Estimates from a network trained on simulations for possibly hypothetical materials (not first-principles results)

ML-r2SCAN predicts that InRhO3 perovskite (at 300 K) has a median group velocity of heat-carrying phonons of 2.7 km s⁻¹.
ML-r²SCAN+rVV10 gives AgInSnSe4 (I-4) (at 300 K) a median group velocity of heat-carrying phonons of 1.5 km s⁻¹.
ML-r2SCAN predicts that KCeSc8S14 (P21/m) (at 300 K) has a median group velocity of heat-carrying phonons of 2.5 km s⁻¹.
ML-r²SCAN+U gives the magnesium cadmium manganese oxide MgCdMnO4 (Imma, #74) (at 300 K) a median group velocity of heat-carrying phonons of 3.2 km s⁻¹.
ML-r2SCAN gives Y3UO7 (Amm2) (at 300 K) a median group velocity of heat-carrying phonons of 3.1 km s⁻¹.
ML-r2SCAN gives Li2AsNbO6 (R3, #146) (at 300 K) a median group velocity of heat-carrying phonons of 4.1 km s⁻¹.
ML-r2SCAN predicts that Ba2C (Fm-3m) (at 300 K) has a median group velocity of heat-carrying phonons of 2.0 km s⁻¹.
ML-r²SCAN+U gives the barium copper oxide BaCu4O9 (P2/c, #13) (at 300 K) a median group velocity of heat-carrying phonons of 2.4 km s⁻¹.
ML-r²SCAN+rVV10 predicts that SrHI (P4/nmm) (at 300 K) has a median group velocity of heat-carrying phonons of 1.6 km s⁻¹.
ML-r²SCAN+rVV10 predicts that the potassium holmium telluride KHoTe2 (R-3m, #166) (at 300 K) has a median group velocity of heat-carrying phonons of 1.6 km s⁻¹.
ML-r2SCAN gives BaSr(SO3)2 (C2/c, #15) (at 300 K) a median group velocity of heat-carrying phonons of 2.3 km s⁻¹.
ML-r2SCAN gives the strontium magnesium titanium oxide SrMg3Ti4O12 (Pm, #6) (at 300 K) a median group velocity of heat-carrying phonons of 3.7 km s⁻¹.